- Y2Pt6Zn in No. 164: ML-r²SCAN formation energy per atom -0.97 eV/atom
- Si-Lu-Ba-O-N glass (cation ratio Si:Lu:Ba = 75:17:8, N/(N+O) = 0.53): ML-r²SCAN (remark: a learned potential made the glass) ε(0) 9.4